Output of a DFT surrogate for materials that may not exist:

compound, symmetry, functional, shear modulus of elasticity [GPa]
Al₅MnY, P4/mmm, ML-r²SCAN, 63
AuGeY, F-43m, ML-r²SCAN+rVV10, 37.4